ML estimates for possibly hypothetical materials (not calculations).

ML-hybrid DFT (HSE06) gives C on P's site in Sr2AlGeP (space group P21/m) (remark: further charges may be stable) a (−/0) charge transition level above the VBM of 0.3 eV.
ML-r²SCAN with HSE06 band edges gives Ni on Ge's site in GeO2 (space group Pca21) (remark: further charges may be stable) a (−/0) charge transition level above the VBM of 2.1 eV.
ML-r²SCAN with HSE06 band edges predicts that Sc_Cd in tetragonal Cu2CdSnS4 (copper cadmium tin sulphide) (space group I-42m) (remark: further charges may be stable) has a (−/0) charge transition level above the VBM of 1.2 eV.
ML-r²SCAN with HSE06 band edges predicts that N_S in monoclinic ordered AgGaSe1.5S0.5 (space group C2) (remark: further charges may be stable) has a (−/0) charge transition level above the VBM of 0.3 eV.
ML-r²SCAN with HSE06 band edges predicts that silver replacing beryllium in MgBeS2 (space group I-42d) (remark: further charges may be stable) has a (−/0) charge transition level above the VBM of 1.6 eV.
ML-r²SCAN with HSE06 band edges gives Li on As's site in LiSi2As3 (space group Cmc21) (remark: further charges may be stable) a (−/0) charge transition level above the VBM of 0.8 eV.
ML-r²SCAN with HSE06 band edges predicts that W_Hf in triclinic ordered Hf0.25Ti0.75O2 (space group P-1) (remark: further charges may be stable) has a (−/0) charge transition level above the VBM of 3.7 eV.
ML-r²SCAN+rVV10 with HSE06 band edges gives B on S's site in BeB2S4 (space group I-42m) (remark: further charges may be stable) a (−/0) charge transition level above the VBM of 1.9 eV.